Neural-network predictions for known or invented materials (not first-principles results)

MnAg5Se5 [P42/m]; ML-r²SCAN; bulk elastic modulus: 39.4 GPa
Mg2VO4 [P-31c]; ML-r²SCAN; bulk elastic modulus: 162 GPa
Mg2CaP2 [P-3m1]; ML-r2SCAN+rVV10; bulk elastic modulus: 62 GPa
Zn3CoHf4 [P4/mmm]; ML-r²SCAN; bulk elastic modulus: 130 GPa
Mn8Ca7Ge17O48 [P1]; ML-r2SCAN+U; bulk elastic modulus: 136 GPa
Np3Fe3O5F7 [Cm]; ML-r²SCAN; bulk elastic modulus: 122 GPa
V2Nb3B6 [Cmmm]; ML-r²SCAN; bulk elastic modulus: 281 GPa
Co3MnHf2Sb2As6 [P4/nmm]; ML-r²SCAN; bulk elastic modulus: 112 GPa
Er2RuIr [Pm]; ML-r²SCAN; bulk elastic modulus: 125 GPa
SB2C16 [Cmmm]; ML-r²SCAN; bulk elastic modulus: 124 GPa
Si6H16C21N20 [P-1]; ML-r2SCAN+rVV10; bulk elastic modulus: 14.5 GPa
CaK2Br4 [Pbam]; ML-r2SCAN+rVV10; bulk elastic modulus: 19.4 GPa
Y3N2 [Pnma]; ML-r²SCAN; bulk elastic modulus: 114 GPa
Li2SiF6 [P321]; ML-r2SCAN+rVV10; bulk elastic modulus: 57 GPa
Sc2GeTe [Cmcm]; ML-r²SCAN; bulk elastic modulus: 71 GPa
SnAlLuSrO6 [Cm]; ML-r²SCAN; bulk elastic modulus: 171 GPa